Estimates, from a fitted model

Each compound, then its ML-estimated Debye temperature θ_D [K]
MnNbVMoS is 350
Ni2Cu3Ga3 is 350
CaTiB is 400
La3Rh4In0.65Sn12.35 is 240
CsPbS2 is 120
Nb1.36Ru0.64 is 400
Zn2SO4 (space group Fd-3m, no. 227) is 330
Tl(CoTe)2 is 160